Q: What does ML-HSE06 hybrid DFT give for a NaO3V(312) slab (Cm) (from the bulk band edges)?
A: The ionization energy is 8.5 eV.

Task: estimate the ML-HSE06 hybrid DFT result for the (21-1) surface of TlBiTiO4 (P21/c) (from the bulk band edges).
Answer: ionization energy 6.1 eV

Q: What does ML-HSE06 hybrid DFT give for the (0001) surface of SrCd(CO3)2 (R-3) (from the bulk band edges)?
A: The ionization energy is 7.4 eV.

Task: estimate the ML-r2SCAN meta-GGA result for the (111) surface of Co2GeO4 (Fd-3m) (from the bulk band edges).
Answer: ionization energy 4.7 eV

Q: What does ML-r2SCAN+rVV10 give for a C22H30Cl4N8Pd(011) slab (P-1) (from the bulk band edges)?
A: The ionization energy is 5.7 eV.

Task: estimate the ML-r2SCAN meta-GGA result for the (11-20) surface of Ca2GeO4 (R-3) (from the bulk band edges).
Answer: ionization energy 6.0 eV

Task: estimate the ML-HSE06 hybrid DFT result for the (11-20) surface of Zn7Ga7As7P4S17 (R3m) (from the bulk band edges).
Answer: ionization energy 5.8 eV

Task: estimate the ML-HSE06 hybrid DFT result for an O8SiTi2Zr(20-1) slab (Cm) (from the bulk band edges).
Answer: ionization energy 8.7 eV

Task: estimate the ML-HSE06 hybrid DFT result for a Bi2CaO6Pd(10-11) slab (R3) (from the bulk band edges).
Answer: ionization energy 5.2 eV

Task: estimate the ML-HSE06 hybrid DFT result for a C2CaN2O2(11-20) slab (R3c) (from the bulk band edges).
Answer: ionization energy 6.6 eV

Q: What does ML-HSE06 hybrid DFT give for a Cs4O4Os(001) slab (I4/m) (from the bulk band edges)?
A: The ionization energy is 2.4 eV.

Task: estimate the ML-r2SCAN+rVV10 result for a Br3Cs2Cu(010) slab (Pnma) (from the bulk band edges).
Answer: ionization energy 3.8 eV

Q: What does ML-HSE06 hybrid DFT give for the (100) surface of CdAl2O4 (I-4) (from the bulk band edges)?
A: The ionization energy is 9.2 eV.

Q: What does ML-r2SCAN+rVV10 give for a F6PaRb(101) slab (Cmme) (from the bulk band edges)?
A: The ionization energy is 9.4 eV.

Q: What does ML-r2SCAN meta-GGA give for the (001) surface of GeSbS (C2/m) (from the bulk band edges)?
A: The ionization energy is 4.8 eV.

Task: estimate the ML-r2SCAN meta-GGA result for a CoSbZr(311) slab (F-43m) (from the bulk band edges).
Answer: ionization energy 4.3 eV

Task: estimate the ML-HSE06 hybrid DFT result for the (101) surface of BaBi2Se4 (Imma) (from the bulk band edges).
Answer: ionization energy 5.1 eV

Task: estimate the ML-HSE06 hybrid DFT result for a double perovskite InNbO6Sr2(10-1) slab (P21/c) (from the bulk band edges).
Answer: ionization energy 7.4 eV

Q: What does ML-r2SCAN meta-GGA give for the (130) surface of KGe2AgS4 (Cmc21) (from the bulk band edges)?
A: The ionization energy is 5.2 eV.

Q: What does ML-r2SCAN+U give for a BFeO9S3(001) slab (P212121) (from the bulk band edges)?
A: The ionization energy is 7.9 eV.

Task: estimate the ML-r2SCAN+rVV10 result for an Ag2HfS6Sc2(0001) slab (P-31m) (from the bulk band edges).
Answer: ionization energy 4.9 eV

Task: estimate the ML-r2SCAN meta-GGA result for an AgF4Gd(100) slab (P4/mmm) (from the bulk band edges).
Answer: ionization energy 6.2 eV

Task: estimate the ML-r2SCAN meta-GGA result for a BaO6PV(010) slab (P21/c) (from the bulk band edges).
Answer: ionization energy 6.9 eV

Q: What does ML-HSE06 hybrid DFT give for the (011) surface of Ca2LaUO6 (Pc) (from the bulk band edges)?
A: The ionization energy is 4.1 eV.